Values estimated by a neural network for known or invented materials (not calculations):

When XeF4 (11-1) [P2_1/c]/HfSe2 (0001) [P-3m1] is calculated with ML-r²SCAN+rVV10 (remark: this method failed a lab check), the work of separation is 0.16 J/m^2.
When GaSb/Al0.5Ga0.5As0.25Sb0.75 on InAs(001) is calculated with ML-HSE06 + SOC (remark: this method failed a lab check), the valence band offset ΔEv (positive if lower in Al0.5Ga0.5As0.25Sb0.75) is 0.32 eV.
When glassy Zr0.57Hf0.34Si0.09O2 is calculated with ML-r²SCAN with HSE06's shift (remark: a learned potential made the glass; this method failed a lab check), the predicted optical band gap Eg from the Tauc plot is 5.23 eV.
We ran ML-r²SCAN+rVV10 with HSE06 band edges on LaS (100) [Fm-3m]/Si2N2O (110) [Cmc2_1] (remark: this method failed a lab check) and found that its n-SBH is 3.20 eV.
When C incorporated on the P sublattice in Hg3P8 (mercury phosphide) in P-3m1 (growth conditions most conducive to defect formation) is calculated with ML-r²SCAN with HSE06 band edges (remark: further charges may be stable), the defect formation energy E^f for a mid-gap Fermi level is 2.07 eV.
We ran ML-r²SCAN on In14CoSi7P2 in P-4 and found that its ħω_p is 1.99 eV.
When Sc5BS4 in I4/m is calculated with ML-r²SCAN, the predicted E_gap is 0.00 eV.
We ran ML-r²SCAN+rVV10 on C3F5NO2SZn in P2_12_12_1 and found that its effective mass of a hole (m*h) is 9.8 mₑ.